Formula, Space group, Case, Method, Formation enthalpy [eV]
Ge8In3, C2/m, "neutral In-site vacancy, In-rich", ML-r2SCAN meta-GGA, 1.40